Machine-learning estimates, not calculations

We ran surrogate HSE06 on Ga migration by the interstitial mechanism in In2O3 (Ia-3) (bixbyite, charge +3) and found that its migration barrier is 1.06 eV.

We ran ML-predicted r2SCAN on interstitial vanadium diffusion in α-quartz germanium oxide (triply positive) and found that its migration barrier is 0.94 eV.

We ran ML-r2SCAN on Co(i) migration in 3C-silicon carbide (net charge 0) and found that its migration barrier is 1.84 eV.

When N migration by the interstitial mechanism in Al2O3 (C2/m) (θ-phase, charge +3) is calculated with ML-estimated r2SCAN, the migration barrier is 1.01 eV.

We ran estimated HSE06 on Bi(i) migration in zinc blende boron arsenide (singly positive) and found that its migration barrier is 1.89 eV.

When N migration by the vacancy mechanism in ZnO (P63mc) (wurtzite, on O's site, paired with a vacancy of O, charge +3) is calculated with estimated r2SCAN, the migration barrier is 1.43 eV.

We ran ML-r2SCAN on He migration by the interstitial mechanism in Nb (Im-3m) (bcc) and found that its migration barrier is 0.15 eV.

When Mg(i) migration in monoclinic hafnium dioxide (net charge 0) is calculated with ML-predicted HSE06, the migration barrier is 2.31 eV.

When Ga(i) migration in bulk 2H-tungsten diselenide (singly positive) is calculated with surrogate HSE06, the migration barrier is 1.38 eV.

When B(i) migration in ordered ferroelectric Hf0.5Zr0.5O2 (singly positive) is calculated with estimated r2SCAN, the migration barrier is 1.31 eV.

When interstitial vanadium diffusion in rhombohedral lanthanum aluminum oxide (net charge +5) is calculated with ML-r2SCAN, the migration barrier is 2.72 eV.

When Zr(i) migration in zinc blende aluminum arsenide (singly positive) is calculated with ML-HSE06, the migration barrier is 2.18 eV.

We ran surrogate r2SCAN on Ti migration by the vacancy mechanism in CdTe (F-43m) (zinc-blende, on Cd's site, paired with a vacancy of Cd, charge -1) and found that its migration barrier is 1.39 eV.

We ran ML-HSE06 on Cr(i) migration in rhombohedral yttrium oxyfluoride (doubly positive) and found that its migration barrier is 1.93 eV.

We ran surrogate r2SCAN on S migration by the vacancy mechanism in AlN (P63mc) (wurtzite, on N's site, paired with a vacancy of N, charge -2) and found that its migration barrier is 5.08 eV.

When Br migration by the interstitial mechanism in Ga2O3 (C2/m) (β-phase, charge +3) is calculated with ML-predicted HSE06, the migration barrier is 0.78 eV.